Machine-learning estimates, not calculations

compound, theory, remark, work of separation [J m-2]
TaO2(100) (P4_2/mnm) deposited on RbGeI3(110) (Pm-3m), ML-r²SCAN+rVV10, this method failed a lab check: work of separation, 0.39
BeS(110) (F-43m) deposited on CaTiO3(100) (Pnma), ML-r²SCAN+rVV10, -, 0.57
MgCl2(0001) (P-3m1) deposited on CuBSe2(110) (I-42d), ML-r²SCAN+rVV10, -, 0.17
Im-3m Ta(110) on Pmmn RuB2(110), ML-r²SCAN+rVV10, -, 5.44
CaF2(111) (Fm-3m) deposited on Nd2O3(01-11) (P-3m1), ML-r²SCAN+rVV10, -, 1.08
Cs2ZrCl6(100) (Fm-3m) deposited on Ga2O3(01-12) (R-3c), ML-r²SCAN+rVV10, -, 0.31
Al(110) (Fm-3m) deposited on W(100) (Pm-3n), ML-r²SCAN+rVV10, -, 4.66
PdHg(101) (P4/mmm) deposited on DyH2(111) (Fm-3m), ML-r²SCAN+rVV10, -, 2
Pnma SrH2(001) on Fm-3m CaO(100), ML-r²SCAN+rVV10, -, 0.7
TiB2(10-11) (P6/mmm) deposited on In2O3(110) (Ia-3), ML-r²SCAN+rVV10, this method failed a lab check: work of separation, 2.76
Ba3SiO5(110) (I4/mcm) deposited on La2Sn2O7(100) (Fd-3m), ML-r²SCAN+rVV10, -, 2.23
CuAl2(101) (I4/mcm) deposited on Pd2B(110) (Pnnm), ML-r²SCAN+rVV10, -, 2.75
YGe(010) (Cmcm) deposited on SiGe(110) (F-43m), ML-r²SCAN+rVV10, this method failed a lab check: work of separation, 2.07
Zr2Ni(101) (I4/mcm) deposited on Ni(111) (Fm-3m), ML-r²SCAN+rVV10, -, 4.25
Pd3Sn(100) (Pm-3m) deposited on Si(110) (Fd-3m), ML-r²SCAN+rVV10, this method failed a lab check: work of separation, 3.93
P6/mmm YB2(10-11) on Cmcm TiSi2(021), ML-r²SCAN+rVV10, -, 2.29